Learned estimates of DFT results for materials that may not exist (not calculations):

amorphous AlLaSiO$_x$ (Al:La:Si = 43:38:19) by ML-r²SCAN (remark: a learned potential made the glass) => formation energy -3.35 eV atom⁻¹